Estimates, from a fitted model

Columns: ML-estimated forbidden gap [eV]; ML-estimated thermal conductivity [W m⁻¹ K⁻¹]; ML-estimated formation enthalpy per atom [eV/atom]; ML-estimated Debye θ [kelvin]
Ca5Si2As6 | 1.22 1.99 -1.00 313
Lu2MgO4 | 5.71 4.52 -3.62 420
FeSc2I2O11 | 2.51 3.83 -1.72 431
La2Sn2Se7 | 0.90 0.72 -1.29 212
K4SnS4 | 2.87 1.08 -1.27 200
Tb0.0092Eu0.01Gd0.98Tm0.0008AlO3 (space group Pnma) | 7.10 5.8 -3.72 598
K2PdBr5.7I0.3 | 1.58 0.66 -1.10 138
AgZnAsSe3 | 1.53 0.494 -0.33 193